Estimates, from a fitted model

# ML-estimated electrical resistivity [μΩ cm]
BiSm2 | 180
FeGdAsS | 1000
SmRu4As12 | 577
Al4NiGdSi2 | 44
Nb2SrAs2 | 110
Ti2La | 140
GdSiSn | 52
Cu4PrAs12 | 160
Co16Ti6Si7 | 180
Sc2Si4Ni3 [Cmce] | 50
GdI | 110
NdPt2Ag2C | 68
Fe4As3 | 490
Rh2YbO | 52
CrTbSb3 | 100
TlPd2 | 27
Pb15Rh5Ce3Zr2 | 100
CaAs2 | 90
Li3C | 45
Ni2Ge [I4/mmm] | 34
ordered Al0.8Ga0.2Co [P4/mmm] | 13
MnV2Si | 78
Nb0.95In0.05 | 35
Cr3N2 [Pnma] | 100
Mn9SmGe4 | 240
Ti0.52V0.48S | 140
Pr2FeGe2Ru4 | 160
Nd0.8Gd0.2 [P63/mmc] | 100
V18Rb2S5 | 110
Pb4Ni3 | 42
EuSb2Ru2 | 90
Co3Li | 16